Estimates from a network trained on simulations for materials that may not exist (not calculations)

Calculations on Na2Mg2SnCl8 in P-3 with ML-r2SCAN yield a predicted band gap of 4.10 eV.